{"compound": "GeO2", "space_group": "R-3m", "system": "Zn on Ge's site", "method": "ML-DD-RSH-CAM", "remark": "further charges may be stable", "(+/0) donor level above the valence band [eV]": 2.03}
{"compound": "cubic CdS (110) contacted by tetragonal WSi2 (001)", "method": "ML-r2SCAN+rVV10 with HSE06 band edges", "remark": "this method failed a lab check", "Schottky barrier Φ_n [eV]": 0.11}